Surrogate-model predictions

{"compound": "diamond cubic Si", "space_group": "Fd3̄m, no. 227", "system": "(Fᵢ–Niᵢ) defect complex", "method": "ML-HSE06", "association energy (Fermi level at the valence band maximum, > 0 is attractive) [eV]": 0.21}
{"compound": "rock-salt MgO", "space_group": "Fm3̄m, no. 225", "system": "diffusion of interstitial P, charge state +5", "method": "ML-r2SCAN", "migration barrier [eV]": 3.38}
{"compound": "β-Ga₂O₃", "space_group": "C2/m, no. 12", "system": "(In(Ga)–Ni(Ga)) defect complex", "method": "estimated HSE06", "remark": "shallow levels aren't counted", "charge-state transition level (1+/0) under the CBM [eV]": 3.11}
{"compound": "sinoite (N₂OSi₂)", "system": "defect pair of an interstitial Na atom and an interstitial vanadium atom", "method": "estimated HSE06", "remark": "shallow levels aren't counted", "charge-state transition level (2+/1+) referenced to the VBM [eV]": 3.28}
{"compound": "cubic Y2O3", "space_group": "Ia-3", "system": "interstitial Mn next to interstitial Y", "method": "ML-predicted HSE06", "remark": "shallow levels aren't counted", "charge-state transition level (5+/4+) under the CBM [eV]": 3.84}
{"compound": "diamond-cubic Ge", "space_group": "Fd-3m", "system": "Zn on Ge's site next to interstitial N", "method": "ML-estimated HSE06", "association energy (Zn(Ge)²⁻ + Nᵢ¹⁺ → (Zn(Ge)–Nᵢ)¹⁻, > 0 is attractive) [eV]": 1.08}
{"compound": "bixbyite In₂O₃", "system": "(Ca(In)–Crᵢ) defect complex", "method": "ML-estimated HSE06", "remark": "shallow levels aren't counted", "charge-state transition level (3+/2+) referenced to the VBM [eV]": 0.08}
{"compound": "HfO₂", "space_group": "Pca2₁, no. 29", "system": "(Sc(Hf)–Liᵢ) defect complex", "method": "ML-HSE06", "remark": "shallow levels aren't counted", "charge-state transition level (1+/0) referenced to the VBM [eV]": 0.51}
{"compound": "HfZrO4", "space_group": "Pc", "system": "Fe on Zr's site next to Y on Hf's site, an ordered alloy", "method": "estimated HSE06", "association energy (Fe(Zr)⁰ + Y(Hf)¹⁻ → (Fe(Zr)–Y(Hf))¹⁻, > 0 is attractive) [eV]": 0.19}
{"compound": "rutile O₂Ti", "system": "(Ag(Ti)–Mo(Ti)) defect complex", "method": "surrogate HSE06", "association energy (Ag(Ti)¹⁺ + Mo(Ti)²⁺ → (Ag(Ti)–Mo(Ti))³⁺, > 0 is attractive) [eV]": 0.04}
{"compound": "wurtzite GaN", "system": "(In(Ga)–V(Ga)) defect complex", "method": "surrogate HSE06", "association energy (neutral defects, > 0 is attractive) [eV]": 0.11}
{"compound": "CaF2", "space_group": "Fm-3m", "system": "K migration by the interstitial mechanism, fluorite-type, charge +1", "method": "surrogate r2SCAN", "migration barrier [eV]": 2.22}
{"compound": "θ-Al₂O₃", "space_group": "C2/m, no. 12", "system": "(Ba(Al)–Nb(Al)) defect complex", "method": "surrogate HSE06", "remark": "shallow levels aren't counted", "charge-state transition level (2+/1+) under the CBM [eV]": 5.84}
{"compound": "zinc-blende GaP", "system": "(In(Ga)–In(Ga)) defect complex", "method": "ML-predicted HSE06", "association energy (Fermi level in the middle of the gap, > 0 is attractive) [eV]": 0}
{"compound": "hafnon (HfO₄Si)", "system": "(S(O)–Sb(Hf)) defect complex", "method": "ML-HSE06", "remark": "shallow levels aren't counted", "charge-state transition level (1+/1-) referenced to the VBM [eV]": 4.27}
{"compound": "α-OSn", "space_group": "P4/nmm, no. 129", "system": "(S(O)–V(O)) defect complex", "method": "surrogate HSE06", "remark": "shallow levels aren't counted", "charge-state transition level (2+/0) under the CBM [eV]": 0.29}
{"compound": "hexagonal BN", "system": "(Cl(N)–V(B)) defect complex", "method": "ML-estimated HSE06", "remark": "shallow levels aren't counted", "charge-state transition level (1+/0) referenced to the VBM [eV]": 2.85}
{"compound": "zinc-blende AlAs", "space_group": "F4̄3m, no. 216", "system": "V(Al)-mediated Nb(Al) diffusion, charge state -2", "method": "ML-estimated HSE06", "migration barrier [eV]": 2.22}
{"compound": "argutite (GeO₂)", "system": "(O(Ge)–Feᵢ) defect complex", "method": "ML-HSE06", "remark": "shallow levels aren't counted", "charge-state transition level (0/1-) referenced to the VBM [eV]": 3.13}
{"compound": "cubic diamond (C)", "system": "defect pair of a lattice vacancy and an interstitial vanadium atom", "method": "estimated HSE06", "association energy (neutral defects, > 0 is attractive) [eV]": 9.03}
{"compound": "tetragonal O₂Zr", "space_group": "P4₂/nmc, no. 137", "system": "diffusion of interstitial Sb, charge state +3", "method": "estimated r2SCAN", "migration barrier [eV]": 1.83}
{"compound": "wurtzite OZn", "space_group": "P6₃mc, no. 186", "system": "(Ca(Zn)–Sn(Zn)) defect complex", "method": "ML-estimated HSE06", "remark": "shallow levels aren't counted", "charge-state transition level (2+/1+) referenced to the VBM [eV]": 2.37}
{"compound": "4H-CSi", "space_group": "P6₃mc, no. 186", "system": "(As(Si)–Zn(Si)) defect complex", "method": "surrogate HSE06", "association energy (As(Si)¹⁺ + Zn(Si)¹⁻ → (As(Si)–Zn(Si))⁰, > 0 is attractive) [eV]": 0.55}
{"compound": "beta-N₄Si₃", "system": "(Ta(Si)–V(Si)) defect complex", "method": "ML-predicted HSE06", "association energy (Fermi level at the valence band maximum, > 0 is attractive) [eV]": 1.01}